Estimates for ideal, clean interfaces

P63/mmc MoSe2(0001) on P63mc CdBr2(0001) [4H polytype] was studied in surrogate r2SCAN+rVV10, where its work of separation (WoS) equals 0.21 J m⁻².
the orthorhombic scandium monosilicide (111)/hexagonal niobium nitride (101̄2) interface was studied in surrogate r2SCAN+rVV10, where its work of separation (WoS) equals 2.83 J m⁻².
the rock-salt protactinium nitride (100)/fcc gold(111) interface was studied in surrogate r2SCAN+rVV10, where its work of separation (WoS) equals 2.62 J m⁻².
Within surrogate r2SCAN+rVV10, the orthorhombic platinum digermanide (010)/cubic silver phosphate (110) interface (remark: this method failed a lab check: work of separation) is found to have a work of separation (WoS) of 1.41 J m⁻².
the cubic lithium bromide (100)/rhombohedral RbHoS₂(112̄0) interface was studied in surrogate r2SCAN+rVV10, where its work of separation (WoS) equals 0.39 J m⁻².
the cubic YPd₃(111)/α-BiTaO₄(010) interface was studied in surrogate r2SCAN+rVV10 (remark: this method failed a lab check: work of separation), where its work of separation (WoS) equals 1.8 J m⁻².
the tetragonal titanium aluminide (001)/hexagonal chromium aluminum carbide (0001) interface was studied in surrogate r2SCAN+rVV10, where its work of separation (WoS) equals 5.37 J m⁻².
Within surrogate r2SCAN+rVV10, the cubic SrPd₂(111)/cubic actinium dihydride (111) interface is found to have a work of separation (WoS) of 1.46 J m⁻².
Fm-3m ScSb(100) on Fd-3m TiW(100) [bcc (100)] was studied in surrogate r2SCAN+rVV10, where its work of separation (WoS) equals 2.13 J m⁻².
the interface between lanthanum(111) and sodium chloride (110) was studied in surrogate r2SCAN+rVV10 (remark: this method failed a lab check: a work of adhesion's change between two substrates), where its interfacial cleavage energy equals 0.71 J m⁻².
Within surrogate r2SCAN+rVV10, P63/mmc NiSb(0001) on C2/m Ni3Sn4(100) is found to have a work of separation (WoS) of 2.87 J m⁻².
Within surrogate r2SCAN+rVV10, Im-3m V(111) on Fm-3m Ar(111) (remark: this method failed a lab check: work of separation) is found to have a work of separation (WoS) of 0.13 J m⁻².
Within surrogate r2SCAN+rVV10, the cubic TiRu(111)/orthorhombic potassium triselenide (110) interface (remark: this method failed a lab check: work of separation) is found to have a work of separation (WoS) of 2.58 J m⁻².
Within surrogate r2SCAN+rVV10, P-3m1 CaMg2As2(0001) on R-3m Cs2O(0001) is found to have a work of separation (WoS) of 0.21 J m⁻².
the antiperovskite Ti₃InN(100)/tetragonal tungsten disilicide (001) interface was studied in surrogate r2SCAN+rVV10, where its work of separation (WoS) equals 3.46 J m⁻².
Within surrogate r2SCAN+rVV10, the cubic ruthenium aluminide (110)/orthorhombic Ba₂ZnBi₂(011) interface (remark: this method failed a lab check: work of separation) is found to have a work of separation (WoS) of 1.88 J m⁻².
Within surrogate r2SCAN+rVV10, Ce(111) on HfSi2(101) (C49 structure) (remark: this method has passed no lab check, and failed one on pairs that react) is found to have an interfacial cleavage energy of 2.88 J m⁻².
Within surrogate r2SCAN+rVV10, Fd-3m MgAl2O4(100) on Ibam SiSe2(110) is found to have a work of separation (WoS) of 0.39 J m⁻².
Within surrogate r2SCAN+rVV10, the trigonal silver subfluoride (101̄0)/tetragonal tantalum dioxide (101) interface is found to have a work of separation (WoS) of 2.01 J m⁻².
Within surrogate r2SCAN+rVV10, the interface between cerium(001) and YB-terminated yttrium diboride (112̄1) (remark: this method has passed no lab check, and failed one on pairs that react) is found to have an interfacial cleavage energy of 2.57 J m⁻².
the orthorhombic Cu₂SnTe₃(101)/hexagonal chromium aluminum carbide (0001) interface was studied in surrogate r2SCAN+rVV10, where its work of separation (WoS) equals 2.8 J m⁻².
Within surrogate r2SCAN+rVV10, Pna21 ZnCl2(010) on I-43m Ca4Al6O13(100) is found to have a work of separation (WoS) of 0.99 J m⁻².
Within surrogate r2SCAN+rVV10, the monoclinic Nb₆C₅(110)/AlB2-type yttrium disilicide (112̄0) interface is found to have a work of separation (WoS) of 2.41 J m⁻².
the bcc lithium(100)/cubic Ba₃SnO(100) interface was studied in surrogate r2SCAN+rVV10, where its work of separation (WoS) equals 1.08 J m⁻².
Within surrogate r2SCAN+rVV10, the orthorhombic ruthenium diboride (001)/tetragonal tin(110) interface is found to have a work of separation (WoS) of 2.8 J m⁻².
Within surrogate r2SCAN+rVV10, the orthorhombic bismuth trifluoride (100)/rhombohedral Bi₂Te₂Se(0001) interface is found to have a work of separation (WoS) of 0.31 J m⁻².
the NaCl-type neodymium monosulfide (100)/cubic strontium titanate (110) interface was studied in surrogate r2SCAN+rVV10 (remark: this method failed a lab check: work of separation), where its work of separation (WoS) equals 1.27 J m⁻².
Fddd TiSi2(001) on Fm-3m PaN(100) was studied in surrogate r2SCAN+rVV10, where its work of separation (WoS) equals 2.44 J m⁻².
the fcc platinum(111)/cubic LaMg(110) interface was studied in surrogate r2SCAN+rVV10, where its work of separation (WoS) equals 4.6 J m⁻².
the bcc lithium(110)/cubic scandium dodecaboride (110) interface was studied in surrogate r2SCAN+rVV10, where its work of separation (WoS) equals 2.96 J m⁻².
the orthorhombic niobium monoboride (001)/cubic neodymium monoselenide (100) interface was studied in surrogate r2SCAN+rVV10, where its work of separation (WoS) equals 2.31 J m⁻².
I4/mcm Nb5Si3(110) on P-31m Ta2N(10-10) was studied in surrogate r2SCAN+rVV10, where its work of separation (WoS) equals 4.99 J m⁻².